Surrogate-model predictions

With estimated r²SCAN+rVV10, we obtain for anatase-structured TiO$_2$(101) covered by Au(001) (remark: this method failed a lab check: a work of adhesion's change between two substrates) a work of interfacial separation per unit area of 0.55 J m⁻². With estimated r²SCAN+rVV10, we obtain for Al(111) on Nb2O5(100) (B-type pentoxide structure) (remark: this method failed a lab check: a work of adhesion's change between two substrates) a work of interfacial separation per unit area of 1.2 J m⁻². With estimated r²SCAN+rVV10, we obtain for Cmcm HfGe2(010) on Cmcm HfSi2(001) an interface separation energy of 2.7 J m⁻². Calculations on Ti$_4$O$_5$(100) with a Ta(110) overlayer with estimated r²SCAN+rVV10 yield an interface separation energy of 3.22 J m⁻². Calculations on Fm-3m LaTe(100) on Cmc21 WP2(010) with estimated r²SCAN+rVV10 yield an interface separation energy of 1.83 J m⁻². With estimated r²SCAN+rVV10, we obtain for P4/nmm PbClF(001) on P4mm BaTiO3(110) an interface separation energy of 0.57 J m⁻². Calculations on Cs$_2$S$_3$(010) with a cubic TaN(100) overlayer with estimated r²SCAN+rVV10 (remark: this method failed a lab check: work of separation) yield an interface separation energy of 0.64 J m⁻². With estimated r²SCAN+rVV10, we obtain for Fd-3m CoCr2O4(110) on I4/mcm SrS2(112) an interface separation energy of 1.39 J m⁻². Calculations on SrO(100) with a Nb$_3$Sn(100) overlayer with estimated r²SCAN+rVV10 (remark: this method failed a lab check: work of separation) yield an interface separation energy of 1.61 J m⁻². Calculations on Pm-3m LuMg(100) on R-3c Zr3O(10-11) with estimated r²SCAN+rVV10 yield an interface separation energy of 2.59 J m⁻². With estimated r²SCAN+rVV10, we obtain for YOF(0001) with a FeF$_2$(001) overlayer an interface separation energy of 0.77 J m⁻². With estimated r²SCAN+rVV10, we obtain for CuPd(110) on MoN(0001) (δ-MoN structure) (remark: this method has passed no lab check, and failed one on pairs that react) a work of interfacial separation per unit area of 2.64 J m⁻². With estimated r²SCAN+rVV10, we obtain for TaMoN(001) with a SrMg(100) overlayer an interface separation energy of 1.71 J m⁻². Calculations on SrSiO$_3$(100) with a PtSi(100) overlayer with estimated r²SCAN+rVV10 (remark: this method failed a lab check: work of separation) yield an interface separation energy of 1.26 J m⁻². With estimated r²SCAN+rVV10, we obtain for MgO$_2$H$_2$(0001) with a Pd$_7$Se$_4$(110) overlayer (remark: this method failed a lab check: work of separation) an interface separation energy of 0.51 J m⁻². Calculations on BaO(100) with a Cu$_3$Au(100) overlayer with estimated r²SCAN+rVV10 (remark: this method failed a lab check: work of separation) yield an interface separation energy of 1 J m⁻².